## Hf3TaN (space group Pm-3m), (211) surface
ML-r2SCAN results
workfunction: 3.48 eV

## K3Ba2UO6 (space group C2/m)
ML-r²SCAN+U results
electron effective mass m*: 2.73 m_e

## barium disulfide (space group I4/mcm), Ba vacancy (V<sub>Ba</sub>) diffusion, ion charge: 2, path: the easiest
ML-HSE06 on a learned potential's paths results
migration energy: 0.89 eV

## SnBi<sub>2</sub>Se<sub>4</sub> (space group R-3m)
ML-r²SCAN+rVV10 results
shear modulus of elasticity: 21.5 GPa

## rhombohedral lanthanum cobalt oxide
ML-r2SCAN results
electron effective mass m*: 0.91 m_e

## Pnnm Zr2Se(100) on Ia-3 Sc2O3(110)
ML-r²SCAN+rVV10 results
remark: this method failed a lab check
ideal work of separation (W<sub>sep</sub>): 1.26 J/m^2

## Na<sub>6</sub>VSi<sub>2</sub> (space group C2/m)
ML-r2SCAN results
ρ(300 K): 31.5 μΩ-cm

## 1L BiOCl on an Au(110) electrode
ML-r²SCAN+rVV10 with HSE06 band edges results
remark: this method failed a lab check
Φ<sub>Bn</sub>: -0.09 eV

## Au3In on ZnTe(110)
ML-r2SCAN results
areal energy density of the interface: 0.47 J/m^2

## crystalline NbZrN<sub>2</sub> in contact with amorphous ZrO<sub>2</sub>, interfacial oxygen 2 nm⁻²
ML-r2SCAN results
remark: a learned potential made the glass
unrelaxed W<sub>sep</sub>: 4.35 J/m^2

## Al0.125Ga0.875As0.75Sb0.25/In0.375Al0.625As0.5Sb0.5 on InAs(001)
ML-HSE06 + spin-orbit coupling results
remark: this method failed a lab check
valence band offset of Al<sub>0.125</sub>Ga<sub>0.875</sub>As<sub>0.75</sub>Sb<sub>0.25</sub> with respect to In<sub>0.375</sub>Al<sub>0.625</sub>As<sub>0.5</sub>Sb<sub>0.5</sub>: 0.31 eV

## Pt10Si3O26 (space group C2)
ML-r2SCAN results
estimated band-gap energy: 1.22 eV